Machine-learning estimates, not calculations

crystal; symmetry; system; method; migration barrier [eV]
HfO2; Pca21; In migration by the interstitial mechanism, polar orthorhombic, charge +3; estimated r2SCAN meta-GGA; 2.15